Estimated by a model fitted to DFT

monoclinic ZrO2 (space group P21/c), Sc on Zr's site next to interstitial C; ML-estimated HSE; binding energy (positive if they attract) (Fermi level at the host's own trapped hole's level): 0.89 eV